Estimates, from a fitted model

# ML-estimated forbidden gap [eV]; ML-estimated Debye temperature [K]; ML-estimated formation enthalpy [eV per atom]; ML-estimated melting point [K]; ML-estimated static dielectric constant ε_s
GdNa2PO5: 6.02 426 -2.95 1600 10.5
Ca2.6Tm1.4Bi3: 0.15 189 -0.98 1600 19.8
Ga1.01Cu1.4Se1.6: 1.53 261 -0.47 1200 12.0
Be0.96Hg0.04S: 3.89 594 -1.16 2100 7.9
Lu1.2La0.8O3: 5.54 398 -3.85 2500 25.5
CsTe0.8Ge0.2Br3: 1.83 120 -1.16 760 9.6
Ca2Ag5.94Cu0.06P5: 1.17 232 -0.40 1200 17.0
silicon mononitride: 3.77 672 -1.19 1800 7.2
RbBi4Te6: 0.20 147 -0.33 900 84
elemental fluorine: 6.13 157 -0.22 78 2.82
BaCo3.19Ru2.81O11: 0.43 426 -1.50 1500 20.0
CuV1.6P0.4O6: 1.97 433 -2.04 1200 10.4
indium trichloride: 5.10 166 -1.40 680 6.4
Cu2NBr: 1.91 196 0.12 780 8.3
R-3 TiCu0.4Zn0.6O3: 2.50 516 -2.55 1600 22.4
Zr0.26Ta1.74N3.03S0.12: 1.58 476 -1.20 2300 59